Task: estimate the ML-r2SCAN meta-GGA result for V2C on top of Si(110), with Sb segregated at the interface.
Answer: interface energy per unit area 1.3 J/m^2

Task: estimate the ML-r2SCAN meta-GGA result for Ti5Te4 on top of AlN(0001).
Answer: interface energy per unit area 1.7 J/m^2

Task: estimate the ML-r2SCAN meta-GGA result for Au3In on top of In2AsP(001).
Answer: interface energy per unit area 0.4 J/m^2

Q: What does ML-r2SCAN meta-GGA give for YAu on InGaP2(001)?
A: The interface energy per unit area is -0.7 J/m^2.